Rough figures, taken from calculations and perturbed at random

Within approximate HSE06, Be on Al's site next to Be on Al's site in wurtzite AlN in P63mc is found to have a transition level below conduction band (-1/-2) of 3.82 eV.